Predictions of a model fitted to DFT for real and hypothetical materials:

ML-r²SCAN with HSE06's shift run on Ge–Si–As glass (37 at.% Ge, 31 at.% Si and 32 at.% As) (remark: a learned potential made the glass; this method failed a lab check) finished: predicted Tauc gap = 0.87 eV
ML-r²SCAN with HSE06's shift run on amorphous Ba44Al37Si19 oxide (remark: a learned potential made the glass; this method failed a lab check) finished: predicted Tauc gap = 5.34 eV
ML-r²SCAN with HSE06's shift run on La0.66Ti0.21Zr0.13Ox glass (remark: a learned potential made the glass; this method failed a lab check) finished: predicted Tauc gap = 4.71 eV
ML-r²SCAN with HSE06's shift run on amorphous Sn65Ge18Al17 oxide (remark: a learned potential made the glass; this method failed a lab check) finished: predicted Tauc gap = 2.65 eV
ML-r²SCAN with HSE06's shift run on Y–Se–S glass (33 at.% Y, 54 at.% Se and 13 at.% S) (remark: a learned potential made the glass; this method failed a lab check) finished: predicted Tauc gap = 2.33 eV
ML-r²SCAN with HSE06's shift run on Hf0.6Al0.29Zr0.06Ti0.05Ox glass (remark: a learned potential made the glass; this method failed a lab check) finished: predicted Tauc gap = 4.54 eV
ML-r²SCAN with HSE06's shift run on Lu–Ge–P glass (39 at.% Lu, 29 at.% Ge and 32 at.% P) (remark: a learned potential made the glass; this method failed a lab check) finished: predicted Tauc gap = 2.03 eV
ML-r²SCAN with HSE06's shift run on amorphous Ge63Ni25Hf8Nb4 oxide (remark: a learned potential made the glass; this method failed a lab check) finished: predicted Tauc gap = 4.48 eV
ML-r²SCAN with HSE06's shift run on amorphous Fe61Zr39 oxynitride with 44% N (remark: a learned potential made the glass; this method failed a lab check) finished: predicted Tauc gap = 3.00 eV
ML-r²SCAN with HSE06's shift run on amorphous Si52Al42La6 oxide (remark: a learned potential made the glass; this method failed a lab check) finished: predicted Tauc gap = 6.65 eV
ML-r²SCAN with HSE06's shift run on Sr–As–Se glass (4 at.% Sr, 56 at.% As and 40 at.% Se) (remark: a learned potential made the glass; this method failed a lab check) finished: predicted Tauc gap = 1.35 eV
ML-r²SCAN with HSE06's shift run on BYGaOx glass (B:Y:Ga = 61:27:12) (remark: a learned potential made the glass; this method failed a lab check) finished: predicted Tauc gap = 6.29 eV
ML-r²SCAN with HSE06's shift run on amorphous Zr55Bi37Ga8 oxide (remark: a learned potential made the glass; this method failed a lab check) finished: predicted Tauc gap = 3.77 eV
ML-r²SCAN with HSE06's shift run on Ti0.59B0.41Ox glass (remark: a learned potential made the glass; this method failed a lab check) finished: predicted Tauc gap = 4.16 eV
ML-r²SCAN with HSE06's shift run on amorphous Al87Ga7Ca6 oxynitride with 46% N (remark: a learned potential made the glass; this method failed a lab check) finished: predicted Tauc gap = 4.06 eV
ML-r²SCAN with HSE06's shift run on Nb0.37Ta0.36La0.27Ox glass (remark: a learned potential made the glass; this method failed a lab check) finished: predicted Tauc gap = 4.53 eV
ML-r²SCAN with HSE06's shift run on SiLaBOx glass (Si:La:B = 77:13:10) (remark: a learned potential made the glass; this method failed a lab check) finished: predicted Tauc gap = 6.66 eV
ML-r²SCAN with HSE06's shift run on K–Sb–Te–Se glass (31 at.% K, 10 at.% Sb, 48 at.% Te and 11 at.% Se) (remark: a learned potential made the glass; this method failed a lab check) finished: predicted Tauc gap = 1.10 eV
ML-r²SCAN with HSE06's shift run on Ag–As–Se–S glass (8 at.% Ag, 7 at.% As, 70 at.% Se and 15 at.% S) (remark: a learned potential made the glass; this method failed a lab check) finished: predicted Tauc gap = 1.13 eV
ML-r²SCAN with HSE06's shift run on Sb–Se–S glass (28 at.% Sb, 53 at.% Se and 19 at.% S) (remark: a learned potential made the glass; this method failed a lab check) finished: predicted Tauc gap = 1.35 eV
ML-r²SCAN with HSE06's shift run on amorphous Na48Si37Ge8Al7 oxide (remark: a learned potential made the glass; this method failed a lab check) finished: predicted Tauc gap = 5.13 eV
ML-r²SCAN with HSE06's shift run on amorphous As oxynitride with 73% N (remark: a learned potential made the glass; this method failed a lab check) finished: predicted Tauc gap = 2.98 eV
ML-r²SCAN with HSE06's shift run on In–Ge–As–Se glass (5 at.% In, 8 at.% Ge, 47 at.% As and 40 at.% Se) (remark: a learned potential made the glass; this method failed a lab check) finished: predicted Tauc gap = 1.21 eV
ML-r²SCAN with HSE06's shift run on Hf0.75Al0.13Ti0.12Ox glass (remark: a learned potential made the glass; this method failed a lab check) finished: predicted Tauc gap = 4.35 eV
ML-r²SCAN with HSE06's shift run on amorphous Fe46Ti36Ge18 oxide (remark: a learned potential made the glass; this method failed a lab check) finished: predicted Tauc gap = 4.05 eV
ML-r²SCAN with HSE06's shift run on amorphous Si37B33Mo16K14 oxide (remark: a learned potential made the glass; this method failed a lab check) finished: predicted Tauc gap = 4.55 eV
ML-r²SCAN with HSE06's shift run on As–Te–Se glass (67 at.% As, 28 at.% Te and 5 at.% Se) (remark: a learned potential made the glass; this method failed a lab check) finished: predicted Tauc gap = 0.72 eV
ML-r²SCAN with HSE06's shift run on NbLaTaSiOx glass (Nb:La:Ta:Si = 84:7:6:3) (remark: a learned potential made the glass; this method failed a lab check) finished: predicted Tauc gap = 4.21 eV
ML-r²SCAN with HSE06's shift run on amorphous Al52Fe42Zr6 oxide (remark: a learned potential made the glass; this method failed a lab check) finished: predicted Tauc gap = 4.18 eV
ML-r²SCAN with HSE06's shift run on amorphous Zn54Te27As19 (remark: a learned potential made the glass; this method failed a lab check) finished: predicted Tauc gap = 1.43 eV
ML-r²SCAN with HSE06's shift run on ZrTiTeOx glass (Zr:Ti:Te = 51:29:20) (remark: a learned potential made the glass; this method failed a lab check) finished: predicted Tauc gap = 4.01 eV
ML-r²SCAN with HSE06's shift run on amorphous Si25Se65Te10 (remark: a learned potential made the glass; this method failed a lab check) finished: predicted Tauc gap = 1.72 eV